Estimates, from a fitted model

# ML-estimated volume per atom [Å³]; ML-estimated enthalpy of formation ΔH_f [eV per atom]; ML-estimated thermal conductivity [W/(m K)]
CuY2RbO4 = 15.66 -2.88 2.38
Ni2Ca2OF6 = 12.06 -3.07 2.70
LaTm12 = 30.6 -0.08 9.3
BH10C3ClF4 = 10.34 -0.90 1.65
Sb2K5C2CrO6 = 21.0 -1.52 1.13
SnGdTe = 28.2 -1.14 10.5
Pr12Cr0.08In0.92Pt7 = 26.4 -0.91 1.19
ZnLi2Si3O8 = 11.61 -2.86 3.17
Ga2Nb3Mn3Si = 14.80 -0.40 5.9
FeCe2CaSi4O14 = 12.46 -3.22 3.24
GaInTa = 19.05 -0.11 12.9
Ag4PtEr = 18.10 -0.36 35.9
LiLaRu2O6 = 11.44 -2.03 2.65
ScNi0.6W0.4Ge = 16.13 -0.73 6.9
Ca3IrO3Si3 = 17.21 -1.94 5.9
Y0.93Yb0.07PO4 (space group I4_1/amd, No. 141) = 11.97 -3.42 9.3
PdCdCa3O6 (space group R-3c, No. 167) = 12.68 -2.25 1.76
Cs0.9Ag0.1AuI3 = 41.4 -0.72 0.451
CuCoS2O7 = 11.61 -1.38 2.32
Tb5FeHoO10 = 13.78 -3.56 2.07
BaAgMo3P7 = 17.86 -0.58 4.07
La3CdKO6 = 16.60 -3.02 1.54
LaIn2 = 28.3 -0.58 8.8
La2SePb4O10 = 17.16 -1.95 1.05